These calculated values have been blurred a little, so none is exact.

Approximate r2SCAN unrelaxed work of separation for crystalline MoRu on amorphous ZrO2 (remark: a learned potential made the glass): 2.78 J m-2.
What does approximate r2SCAN give for the unrelaxed work of separation of the crystalline YZrN2/Al2O3 interface, with 4.5 O/nm² at the interface (remark: a learned potential made the glass)? about 4.02 J m-2.
With the approximate r2SCAN functional, the unrelaxed work of separation for the largely disordered Tl/HfSiO4 interface, with 7 O/nm² at the interface (remark: a learned potential made the glass) works out to about 1.81 J m-2.
If you need the unrelaxed work of separation W_sep for TaC(100)/monolayer ZrSe3 (remark: the sheet didn't stay whole), approximate r²SCAN+rVV10 gives 1.98 J m-2.
For the unrelaxed work of separation W_sep for monolayer BiOBr on Ti(0001) (remark: the sheet didn't stay whole), the approximate r²SCAN+rVV10 value is about 3.59 J m-2.
For Co3W on amorphous SiO2 (remark: a learned potential made the glass), the unrelaxed work of separation at the approximate r2SCAN level of theory is about 0.78 J m-2.
